Estimates, from a fitted model

# ML-estimated a lattice parameter [ångströms]; ML-estimated Debye characteristic temperature [K]
P6_3/mmc Ti2GeC0.98N0.02 is 3.065 609
R-3m MnZn4F10 is 5.503 396
P6_3mc Al4GeC4 is 3.290 726
P4_2/m Cd(CoF4)2 is 5.485 305
P4_32_12 ZnSb2 is 6.85 233
I4_1/amd Y2CeSn2 is 6.76 233
P4/nmm BaZr0.08Hf0.92As2 is 4.992 233
P6_3 RbV3Te2O12 is 7.39 311
P4_322 CaNbNaO4 is 6.61 463
P4_2/mnm CrAsO4 is 5.000 591
I4_1/acd CoH2Eu2Br3O2 is 7.36 193
I-43m Tb3Sc5O12 is 12.04 551
P6_3/mmc SmSe0.67S0.33F is 4.091 299
P6_3/mmc K2As is 7.23 204
P4/mbm Er26Ni8In9 is 9.67 209
P-62c YCO3F is 7.53 491